Surrogate-model predictions

crystal	theory	work of separation (WoS) [J/m^2]
Cr3C2 (001) (Pnma) covered by CuAu3 (110) (Pm-3m)	ML-estimated r2SCAN+rVV10	3.1
NbIr (101) (P4/mmm) covered by MgB2 (10-11) (P6/mmm)	ML-estimated r2SCAN+rVV10	3.8